Learned estimates of DFT results for known or invented materials.

Compound & Space group & Method & Remark & Gap slope with pressure [meV/GPa] \\
\hline
B$_{4}$Ca$_{2}$O$_{3}$S$_{9}$Zn$_{4}$ & Pccn & ML-DFT (r2SCAN) & - & -7 \\
Pb2MoF8 & C2/m & ML-r²SCAN+U & - & -25 \\
ClGa$_{11}$H$_{11}$O$_{3}$ & P2$_{1}$ & ML-r²SCAN+rVV10 & - & -94 \\
CaIn2O4 & Fd-3m & ML-DFT (r2SCAN) & - & 38 \\
MnO$_{6}$RbSmW & P2$_{1}$ & ML-r²SCAN+U & 4f levels left out & -57 \\
CrO$_{6}$SmTe & P$\bar{3}$1c & ML-r²SCAN+U & 4f levels left out & 21 \\
tin(IV) hydride & C2/c & ML-DFT (r2SCAN) & - & -186 \\
Mg$_{2}$O$_{18}$Sr$_{6}$W$_{3}$Zn & P2$_{1}$/c & ML-r²SCAN+rVV10 & - & -4 \\